Surrogate-model predictions for possibly hypothetical materials (not calculations):

With ML-r²SCAN+rVV10, we obtain for Tl2CaThS4 [P2/m, #10] a me* of 1.0 m0. With ML-r²SCAN+rVV10, we obtain for vacancy-ordered double perovskite Rb2TiI6 a me* of 1.8 m0. With ML-r2SCAN, we obtain for Cu2Ru2O5 [Pm] a me* of 2.4 m0. With ML-r²SCAN+rVV10, we obtain for Rb2LiNaO2 [Pnnm, #58] a me* of 0.4 m0. With ML-r²SCAN+rVV10, we obtain for FrLiZnSe2 [I-4m2, #119] a me* of 0.21 m0. With ML-r2SCAN, we obtain for olivine-type Ca2SiS4 a me* of 1.1 m0. Calculations on CaCr2HfO6 [R3, #146] with ML-r²SCAN+U yield a me* of 3 m0. Calculations on ZnMnCr2O6 [R3] with ML-r²SCAN+U yield a me* of 4 m0.